Rough figures, taken from calculations and perturbed at random

Formula	Space group	Case	Method	Remark	Result
low quartz (O2Si)	-	complex of a Sn substitutional on Si and the O vacancy	approximate DFT-HSE06	Sn_Si–v_O(+2) may not be converged	(2+/0) transition level below the conduction band 6.05 eV
β-Ga2O3	C2/m	Al on Ga's site next to Ti on Ga's site	approximate DFT-HSE06	-	pair binding energy for Fermi level at the host's own trapped hole's level (isolated defects minus complex) 0.14 eV